Estimates, from a fitted model

Columns: ML-estimated Debye temperature Θ_D [K]; ML-estimated heat of formation [eV/atom]; ML-estimated volume per atom [Å³ per atom]; ML-estimated bulk modulus [GPa]; ML-estimated highest phonon frequency [cm⁻¹]
Fe1 Se6 Si3 = 220, -0.52, 23.3, 34, 503
Nd1 Os2 = 200, -0.14, 18.66, 190, 245
ZrNiGa = 390, -0.70, 15.72, 150, 262
As1 Cr1 O3 = 450, -1.85, 11.84, 80, 804
Gd2Ru1.96Mo0.04O7 = 460, -2.46, 12.13, 190, 696
S2 Tb2 Tl1 = 200, -1.76, 24.5, 61, 289
TaReGe = 300, -0.30, 15.57, 250, 270
F2 Ta3 [R-3m] = 260, -1.30, 14.97, 160, 363